Surrogate-model predictions

| formula | symmetry | case | functional | remark | result |
|---|---|---|---|---|---|
| hafnium oxide | Pca21, orthorhombic | interstitial copper paired with a substitutional iodine impurity at the oxygen site (Cu_i–I_O) | estimated HSE06 | shallow levels aren't counted | charge-state transition level (2+/0) referenced to the VBM 4.63 eV |
| 4H-silicon carbide | P63mc, hexagonal | silicon vacancy paired with a silicon-on-carbon antisite (V_Si–Si_C) | surrogate HSE06 | shallow levels aren't counted | charge-state transition level (0/−) referenced to the VBM 1.48 eV |